Values estimated by a neural network

Q: What does ML-r2SCAN+rVV10 give for the Ti3Al (0001)/Ag (110) interface, lattice match 3 (remark: this method failed a lab check)?
A: The work of separation is 2.89 J/m2.

Q: What does ML-r2SCAN+rVV10 give for P6/mmm AlB2(0001) on R-3m Sr3P2O8(01-12) (remark: this method failed a lab check)?
A: The work of separation is 0.78 J/m2.